Task: estimate the ML-DFT (r2SCAN) result for the Hg-Ir-Pt compound Hg$_{32}$Ir$_3$Pt [P4$_1$2$_1$2, no. 92].
Answer: rms Fermi velocity 5.52 ×10⁵ m/s

Q: What does ML-DFT (r2SCAN) give for the Sc-Ni-Pt compound Sc$_3$Ni$_2$Pt [P4/mmm, no. 123]?
A: The rms Fermi velocity is 6.26 ×10⁵ m/s.

Task: estimate the ML-DFT (r2SCAN) result for the rhodium zinc boride Rh$_7$Zn$_5$B$_3$ [Pmma, no. 51].
Answer: rms Fermi velocity 5.08 ×10⁵ m/s

Task: estimate the ML-DFT (r2SCAN) result for the Sr-Ni compound Sr$_4$Ni [Pm-3m, no. 221].
Answer: rms Fermi velocity 4.21 ×10⁵ m/s

Task: estimate the ML-DFT (r2SCAN) result for Mn$_2$GeAuN [P4/mmm, no. 123].
Answer: rms Fermi velocity 4.42 ×10⁵ m/s

Q: What does ML-DFT (r2SCAN) give for the La-Rh-Ti compound LaRhTi [Pnma, no. 62]?
A: The rms Fermi velocity is 2.48 ×10⁵ m/s.

Task: estimate the ML-DFT (r2SCAN) result for the Fe-Rh-Ga compound FeRh$_2$Ga$_4$ [R-3m, no. 166].
Answer: rms Fermi velocity 4.85 ×10⁵ m/s

Q: What does ML-DFT (r2SCAN) give for the La-Mn compound La$_4$Mn [I-42d, no. 122]?
A: The rms Fermi velocity is 1.93 ×10⁵ m/s.

Task: estimate the ML-DFT (r2SCAN) result for ordered RhSb$_{0.75}$P$_{0.25}$ [Pm, no. 6].
Answer: rms Fermi velocity 3.97 ×10⁵ m/s

Q: What does ML-DFT (r2SCAN) give for Mn4ZnGa3 [Pmmm]?
A: The rms Fermi velocity is 4.64 ×10⁵ m/s.

Q: What does ML-DFT (r2SCAN) give for ScMgRh4Al2 [C2/m]?
A: The rms Fermi velocity is 7.00 ×10⁵ m/s.

Task: estimate the ML-r2SCAN+rVV10 result for Ag$_4$Ge$_2$TeAuO$_3$ [P3, no. 143].
Answer: rms Fermi velocity 6.29 ×10⁵ m/s